README: all listed values are machine-learned estimates of what the stated method would give and should not be cited as calculations or measurements. Some random noise has been added.

For a system consisting of the Cr_i defect with vanadium at a site normally held by Mo as its nearest neighbour in bulk 2H-MoS2, the surrogate HSE06 binding energy (energy released when two neutral defects form a neutral pair) is 1.6 eV.
With surrogate HSE06, the neutral complex binding energy for a complex of F at a site normally held by O and a single Ta interstitial at nearest-neighbour separation in rutile TiO2 is -0.6 eV.
In the case of interstitial W captured by an empty As lattice site in zinc-blende GaAs, the pair stabilization energy (energy saved by combining two neutral defects into a neutral complex) from surrogate HSE06 is 2.3 eV.
The surrogate HSE06 prediction for the pair binding energy of Sb substituting for O paired with one Fe atom in an interstitial position at nearest-neighbour distance in SnO2 (remark: all defects neutral) is 0.5 eV.
The table lists the surrogate HSE06 pair stabilization energy (energy saved by combining two neutral defects into a neutral complex) for an interstitial Ru atom and one vanadium atom in an interstitial position in adjacent positions in the 4H-SiC lattice as 2.24 eV.
As for bixbyite In2O3 containing Au on the In sublattice and Br substituting for O as nearest neighbours, the pair stabilization energy (energy saved by combining two neutral defects into a neutral complex) with surrogate HSE06 comes out at about 1.9 eV.
For a single H atom replacing O with an interstitial Hf atom as its nearest neighbour in rutile GeO2, the binding energy (drop in energy from two distant neutral defects to one neutral pair) at the surrogate HSE06 level of theory is about 1.18 eV.
Going by surrogate HSE06, the pair binding energy (energy of the isolated neutral defects minus that of the neutral pair) for C occupying one Ge site as a nearest neighbour of C at a site normally held by O in quartz-type GeO2 should be 2.2 eV.
